Estimates for ideal, clean interfaces

Q: What does ML-r2SCAN+rVV10 give for Zr₃AlN(001) on AgLaOS(001) (remark: this method failed a lab check: work of separation)?
A: The work of separation is 2.41 J/m².

Q: What does ML-r2SCAN+rVV10 give for LaSF(001) on AgLaOS(102)?
A: The work of separation is 1.23 J/m².

Task: estimate the ML-r2SCAN+rVV10 result for Co₃O₄(100) on perovskite CaSnO₃(100).
Answer: work of separation 2.08 J/m²

Task: estimate the ML-r2SCAN+rVV10 result for Pd(111) on Nb(100).
Answer: work of separation 4.81 J/m²

Q: What does ML-r2SCAN+rVV10 give for Fddd TiGe2(010) on P63/mmc Cr2AlC(0001)?
A: The work of separation is 4.24 J/m².

Task: estimate the ML-r2SCAN+rVV10 result for LaNi₂(111) on Na₂S(111) (remark: this method failed a lab check: work of separation).
Answer: work of separation 0.47 J/m²

Q: What does ML-r2SCAN+rVV10 give for R-3m KYS2(0001) on Fm-3m TbN(100)?
A: The work of separation is 0.24 J/m².

Q: What does ML-r2SCAN+rVV10 give for C2/m NbTe2(20-1) on P63/mmc Ti2GaC(0001)?
A: The work of separation is 2.51 J/m².